Output of a DFT surrogate for known or invented materials:

Calculations on Ba₂CoSn₂O₇ [P4̄2₁m, tetragonal] with ML-r²SCAN+U and HSE06 yield a high-frequency dielectric constant of 3.40.
Calculations on Mn8Be7PdO18 [Pca21] with ML-hybrid DFT (HSE06) yield a high-frequency dielectric constant of 4.23.
Calculations on MgAu₂GeS₄ [P4̄2c, tetragonal] with ML-DFT (r2SCAN) yield a high-frequency dielectric constant of 5.69.
Calculations on Y₂Ta₅AgO₁₆ [Ibam, orthorhombic] with ML-hybrid DFT (HSE06) yield a high-frequency dielectric constant of 4.68.
Calculations on La₂Ag₂O₂TeS [P4mm, tetragonal] with ML-hybrid DFT (HSE06) yield a high-frequency dielectric constant of 6.54.
Calculations on InGaCrF₆ [C2, monoclinic] with ML-HSE06, on the structure from r²SCAN+U yield a high-frequency dielectric constant of 2.41.
With ML-DFT (r2SCAN), we obtain for KAlSiO₄ [P6₃, hexagonal] a high-frequency dielectric constant ε∞ (r2SCAN) of 2.36.
With ML-DFT (r2SCAN), we obtain for CaGeN2 [I-42d] a high-frequency dielectric constant ε∞ (r2SCAN) of 5.21.
With ML-DFT (r2SCAN), we obtain for Zn₄GaPC₂N₈ [R3m, rhombohedral] a high-frequency dielectric constant ε∞ (r2SCAN) of 4.79.
Calculations on LaSeS [P2₁/c, monoclinic] with ML-r²SCANh yield a high-frequency dielectric constant of 9.4.
Calculations on BaMoSbO₆ [C2/c, monoclinic] with ML-r²SCAN+U and HSE06 yield a high-frequency dielectric constant of 3.87.
Calculations on Mn₃Ag₂As₃Se₁₂ [P4̄, tetragonal] with ML-hybrid DFT (HSE06) yield a high-frequency dielectric constant of 7.97.
Calculations on Ga₂Ge₂O₇ [C2/c, monoclinic] with ML-DFT (r2SCAN) yield a high-frequency dielectric constant of 3.30.
With ML-r²SCAN and r²SCAN+rVV10, we obtain for Ag₃SbO₄ [P4₁22, tetragonal] a high-frequency dielectric constant of 5.99.
With ML-DFT (r2SCAN), we obtain for CsNbO₃ [P4mm, tetragonal] a high-frequency dielectric constant of 3.95.
With ML-HSE06, on the structure from r²SCAN, we obtain for MnSc₂In₂Al₃O₁₂ [P6̄m2, hexagonal] a high-frequency dielectric constant of 3.93.
Calculations on K₂₁Na₃Ag₉Au₇O₃₂ [P1, triclinic] with ML-DFT (r2SCAN) yield a high-frequency dielectric constant of 4.38.
With ML-hybrid DFT (HSE06), we obtain for Li5SbO5 [C2/m] a high-frequency dielectric constant of 3.04.
Calculations on AgHgSF [Pmma, orthorhombic] with ML-hybrid DFT (HSE06) yield a high-frequency dielectric constant of 5.00.
With ML-hybrid DFT (HSE06), we obtain for SrNbO₄ [Cm, monoclinic] a high-frequency dielectric constant of 3.53.
With ML-DFT (r2SCAN), we obtain for Sc₂Hf₅O₁₃ [R3, rhombohedral] a high-frequency dielectric constant of 4.65.
With ML-hybrid DFT (HSE06), we obtain for InGa₂As₃ [Cc, monoclinic] a high-frequency dielectric constant of 11.1.
Calculations on Zr₁₁WSe₂₄ [P1, triclinic] with ML-hybrid DFT (HSE06) yield a high-frequency dielectric constant of 9.9.
Calculations on Be4AgAuO8 [P-1] with ML-hybrid DFT (HSE06) yield a high-frequency dielectric constant of 5.04.